Estimates, from a fitted model

# ML-estimated band gap [eV]; ML-estimated volume per atom [Å³]
YOBr, 5.78, 20.2
SnNaSbS₄, 1.95, 25.0
SnMgSrS₄, 2.64, 25.1
Ba2YSbSe5, 1.81, 29.8
Tl₂.₇Rb₀.₃AsO₄, 3.01, 20.1
CuAg2GeSe4 (Pc), 0.89, 23.6
Cd3As1.55P0.45, 0.13, 24.7
In1.9Ga0.1HgSe4, 1.41, 27.9